Machine-learning estimates, not calculations

wurtzite aluminium nitride, complex of a Mg atom occupying an Al lattice site and an As atom occupying a N lattice site
functional: ML-HSE06 hybrid DFT
binding energy (positive if they attract) (Fermi level at mid-gap): -0.12 eV

h-boron nitride, complex of a F atom occupying a N lattice site and an As atom occupying a B lattice site
functional: surrogate HSE06 hybrid DFT
remark: shallow levels aren't counted
transition level above valence band (+2/+1): 2.02 eV

cubic zinc telluride, complex of an interstitial Cl atom and an interstitial C atom
functional: surrogate HSE06 hybrid DFT
binding energy (positive if they attract) (C_i(0) + Cl_i(+1) → C_i–Cl_i(+1)): 1.15 eV

zincblende indium monophosphide, complex of a Ca atom occupying an In lattice site and a Be atom occupying an In lattice site
functional: ML-estimated HSE06 hybrid DFT
binding energy (positive if they attract) (Be_In(-1) + Ca_In(-1) → Be_In–Ca_In(-2)): -0.17 eV

α-quartz silicon(IV) oxide, complex of a Mg atom occupying a Si lattice site and an As atom occupying an O lattice site
functional: ML-predicted HSE06 hybrid DFT
binding energy (positive if they attract) (Fermi level at mid-gap): 2.65 eV

baddeleyite (zirconium(IV) oxide), complex of an interstitial Fe atom and a La atom occupying a Zr lattice site
functional: ML-estimated HSE06 hybrid DFT
remark: shallow levels aren't counted
transition level above valence band (-1/-2): 5.14 eV

2H-tungsten(IV) sulfide, complex of an interstitial Be atom and a Si atom occupying a W lattice site
functional: ML-estimated HSE06 hybrid DFT
binding energy (positive if they attract) (Fermi level at the valence band's top): 1.74 eV

tetragonal SrTiO3 in I4/mcm, B on Ti's site next to W on Ti's site
functional: ML-HSE06 hybrid DFT
binding energy (positive if they attract) (Fermi level at the conduction band's bottom): 0.01 eV

3C-carborundum, complex of an interstitial vanadium atom and a B atom occupying a Si lattice site
functional: surrogate HSE06 hybrid DFT
binding energy (positive if they attract) (B_Si(-1) + vanadium_i(+1) → B_Si–vanadium_i(0)): 1.89 eV

hafnium zirconate in Pc, complex of a Mn atom occupying a Hf lattice site and a Ba atom occupying a Hf lattice site, chemically ordered alloy
functional: estimated HSE06 hybrid DFT
binding energy (positive if they attract) (Ba_Hf(0) + Mn_Hf(0) → Ba_Hf–Mn_Hf(0)): 0.85 eV

ceria (ceric oxide) in Fm-3m, complex of an interstitial Cu atom and an As atom occupying an O lattice site
functional: ML-predicted HSE06 hybrid DFT
remark: shallow levels aren't counted
transition level above valence band (+3/+2): 1.61 eV

wurtzite zinc monoxide, complex of an interstitial Fe atom and a Sc atom occupying a Zn lattice site
functional: estimated HSE06 hybrid DFT
remark: shallow levels aren't counted
transition level above valence band (+2/+1): 1.91 eV

alpha-aluminum(III) oxide, complex of a Mo atom occupying an Al lattice site and a Cl atom occupying an O lattice site
functional: ML-estimated HSE06 hybrid DFT
remark: shallow levels aren't counted
transition level above valence band (-1/-2): 7.63 eV

zinc-blende ZnS in F-43m, Sn on Zn's site next to interstitial H
functional: surrogate HSE06 hybrid DFT
remark: shallow levels aren't counted
transition level above valence band (+3/+1): 0.81 eV

zincblende gallium monoarsenide in F-43m, complex of a Se atom occupying an As lattice site and a Cl atom occupying an As lattice site
functional: surrogate HSE06 hybrid DFT
remark: shallow levels aren't counted
transition level above valence band (+3/+1): 0.61 eV

rutile germanium(IV) oxide in P4₂/mnm, complex of an interstitial H atom and a Cl atom occupying an O lattice site
functional: ML-estimated HSE06 hybrid DFT
remark: shallow levels aren't counted
transition level above valence band (+2/0): 3.69 eV

diamond-cubic Ge in Fd-3m, Al on Ge's site next to F on Ge's site
functional: ML-estimated HSE06 hybrid DFT
remark: shallow levels aren't counted
transition level above valence band (+2/+1): 0.23 eV

disilicon dinitride oxide in Cmc2₁, complex of a Na atom occupying a Si lattice site and an Al atom occupying a Si lattice site
functional: ML-estimated HSE06 hybrid DFT
binding energy (positive if they attract) (Fermi level at mid-gap): -1.19 eV

anatase titanium(IV) oxide in I4₁/amd, complex of an O vacancy and a C atom occupying an O lattice site
functional: ML-HSE06 hybrid DFT
remark: shallow levels aren't counted
transition level above valence band (+6/+3): 2.97 eV

indium gallium zinc oxide in P2/m, complex of a Na atom occupying a Zn lattice site and an Ag atom occupying an In lattice site, chemically ordered alloy
functional: ML-predicted HSE06 hybrid DFT
binding energy (positive if they attract) (between neutral defects): 0.55 eV

fluorite calcium difluoride, complex of an Y atom occupying a Ca lattice site and a C atom occupying a Ca lattice site
functional: ML-estimated HSE06 hybrid DFT
remark: shallow levels aren't counted
transition level below conduction band (-4/-5): 0.34 eV

hexagonal lanthanum sesquioxide in P-3m1, complex of an interstitial H atom and an In atom occupying a La lattice site
functional: ML-estimated HSE06 hybrid DFT
remark: shallow levels aren't counted
transition level below conduction band (-1/-3): 0.48 eV

zircon-type hafnium(IV) silicate, silicon divacancy
functional: surrogate HSE06 hybrid DFT
remark: shallow levels aren't counted
transition level above valence band (-5/-8): 3.84 eV

2H-MoS2 in P63/mmc, Li on Mo's site next to Se on S's site
functional: ML-predicted HSE06 hybrid DFT
binding energy (positive if they attract) (Fermi level at the valence band's top): 0.33 eV